TiAl/β-Ga2O3(-201) / ML-r2SCAN / γ_int -3.34 J/m²
Ba2PtTiO6 in Fm-3m, T/K = 300 / ML-r2SCAN / lattice thermal conductivity κl in the absence of isotopic disorder 8.4 W/(m·K)
Nb3PO6(SO4)4 in R3m / ML-r²SCAN+rVV10 / shear modulus μ 28.5 GPa
tetragonal TaRu(101)/tetragonal CuAlSe2(103) interface / ML-r²SCAN+rVV10 with HSE06 band edges (remark: this method failed a lab check) / electron barrier height 1.17 eV
(112) LaCuIn2 surface in I4/mmm / ML-r2SCAN / surface energy per unit area 0.82 J/m²
(10-12) LiSrP surface in P63/mmc, from the bulk band edges / ML-HSE06 / ionisation energy 3.41 eV
CsNbB2O6 in Pmn21, interstitial Se, in the growth that favours it most / ML-r²SCAN with HSE06 band edges (remark: further charges may be stable) / energy of defect formation with the Fermi level at the gap centre 1.66 eV
(10-1) Sc13In7IrPt6Si surface in P1 / ML-r2SCAN / surface energy per unit area 1.36 J/m²
Pd8Al2Se in P4/mmm / ML-r2SCAN / shear modulus μ 59 GPa
ZnSe/Al0.6875Ga0.3125As on AlP(001) / ML-HSE06+SOC (remark: this method failed a lab check) / conduction-band edge of Al0.6875Ga0.3125As above that of ZnSe -0.05 eV
AgCu2TeSe in P63/mmc / ML-r2SCAN / estimated band gap 0.00 eV
Sr3Ge in Cmcm / ML-r2SCAN / shear modulus μ 13.6 GPa
Sc4In6Cu5O20 in P-1 / ML-r²SCAN+U+rVV10 / shear modulus μ 67 GPa
C10H17N3O5 in P-1 / ML-r²SCAN, averaged at 300 K, over all directions / direction-averaged hole mass 11.7 m₀
Sc in the Cu matrix (T = 700 K) / ML-r2SCAN / Gibbs free energy of grain boundary segregation -0.80 eV
barium nickel diphosphate (BaNiP2O7) in P21/c, T/K = 300 / ML-r²SCAN+U / lattice thermal conductivity κl in the absence of isotopic disorder 1.86 W/(m·K)